Q: What does ML-DFT (r2SCAN) give for Ba<sub>2</sub>AgAu (Amm2)?
A: The vibrational free energy at 298 K is -91 meV atom⁻¹.

Task: estimate the ML-DFT (r2SCAN) result for Rh<sub>3</sub>AuO (Cmcm).
Answer: interband contribution to ε<sub>2</sub> at 2 eV 23

Q: What does ML-DFT (r2SCAN) give for Y<sub>5</sub>Ge<sub>2</sub>B<sub>8</sub> (P4/mbm)?
A: The interband contribution to ε<sub>2</sub> at 2 eV is 14.

Q: What does ML-r2SCAN+U shifted to the HSE06 gap give for Na<sub>3</sub>Li<sub>3</sub>V<sub>2</sub>F<sub>12</sub> (R-3c)?
A: The ordinary index n<sub>o</sub> at 589 nm (E ⊥ c) is 1.4.

Q: What does ML-DFT (r2SCAN) give for LaTaSn<sub>3</sub> (P6<sub>3</sub>/mmc)?
A: The single-crystal elastic constant C11 is 151 GPa.

Q: What does ML-r2SCAN+rVV10 give for Ba<sub>2</sub>CuPdP<sub>2</sub> (P-6m2)?
A: The interband contribution to ε<sub>2</sub> at 1.5 eV is 6.

Task: estimate the ML-DFT (r2SCAN) result for Li3MnN2 (Cmcm).
Answer: bare intraband plasma frequency ħω_p 2.1 eV

Q: What does ML-r2SCAN+rVV10 give for Tc8Bi3 (C2/m)?
A: The DOS at the Fermi level (SOC included) is 0.7 per eV per atom.

Q: What does ML-r2SCAN+U give for FePW3O13 (P212121) (at 300 K)?
A: The percentage contribution of tunneling to thermal conductivity is 20.

Task: estimate the ML-DFT (r2SCAN) result for Ga5Sn6Mo2Pd4Au (R3m).
Answer: interband contribution to ε<sub>2</sub> at 1.5 eV 26

Task: estimate the ML-r2SCAN+U result for Li<sub>3</sub>MnO<sub>3</sub> (Pnnm).
Answer: J<sub>s</sub> 0.00 T

Q: What does ML-r2SCAN+rVV10 shifted to the HSE06 gap give for GeMgSbBr (R-3m)?
A: The absorption coefficient at 589 nm from direct transitions is 6 per μm.

Task: estimate the ML-r2SCAN+rVV10 result for RbLiMnSe<sub>2</sub> (I-4m2).
Answer: energetic preference for ferromagnetism over the lowest-lying alternative ordering -131 meV per magnetic atom

Task: estimate the ML-r2SCAN+rVV10 with HSE06 band edges result for P-3m1 MgAl2C2(0001) on P41212 SiO2(001).
Answer: conduction band offset E<sub>c</sub>(MgAl<sub>2</sub>C<sub>2</sub>) − E<sub>c</sub>(SiO<sub>2</sub>) -1.1 eV

Q: What does ML-DFT (r2SCAN) give for MoW6Ga5 (Immm)?
A: The α<sub>s</sub> (opaque sample) is 41 %.

Task: estimate the ML-DFT (r2SCAN) result for CuMn<sub>2</sub> (Fm-3m).
Answer: Debye sound velocity v<sub>D</sub> 3.0 km/s

Task: estimate the ML-r2SCAN shifted to the HSE06 gap result for NaEuW<sub>2</sub>O<sub>8</sub> (I-4).
Answer: ordinary index n<sub>o</sub> at 589 nm (E ⊥ c) 2.0

Task: estimate the ML-r2SCAN+U result for Co7(TeO3)4Cl6 (C2/c).
Answer: separation between the lowest conduction band and the next one of the same spin 0.0 eV

Task: estimate the ML-DFT (r2SCAN) result for MgB<sub>5</sub>O<sub>7</sub>F<sub>3</sub> (Cmc2<sub>1</sub>).
Answer: highest zone-centre LO frequency 1496 cm^-1

Q: What does ML-r2SCAN+rVV10 and r2SCAN give for C14H7N3O6 (P2/c)?
A: The stabilisation energy of the hole polaron is 129 meV.

Q: What does ML-r2SCAN and r2SCAN+rVV10 give for In<sub>3</sub>Sb<sub>3</sub>Se<sub>2</sub>S (P2<sub>1</sub>2<sub>1</sub>2)?
A: The refr. index is 3.3.

Task: estimate the ML-hybrid DFT (HSE06) result for Ba on Sc's site in CuScS2 (P3m1) (remark: further charges may be stable).
Answer: (+1/0) donor level below the conduction band 2.0 eV

Task: estimate the ML-DFT (r2SCAN) result for BaRh<sub>6</sub>P<sub>4</sub> (P-6m2).
Answer: optical dielectric constant (real part, 633 nm) 8

Task: estimate the ML-r2SCAN+rVV10 shifted to the HSE06 gap result for Rh2Ba6AsBr3 (C2/m).
Answer: double refraction at long wavelengths 0.21